Surrogate-model predictions

4H-SiC (space group P63mc), Li on Si's site next to Nb on C's site; estimated DFT-HSE06; pair binding energy (energy released on pairing) for Fermi level at the conduction band minimum 2.18 eV
baddeleyite-type HfO2, Co in an interstitial position adjacent to Hf-site W (Co_{i}–W_{Hf}); surrogate DFT-HSE06; pair binding energy (energy released on pairing) for W_{Hf}× + Co_{i}• ⇌ (W_{Hf}–Co_{i})• 0.35 eV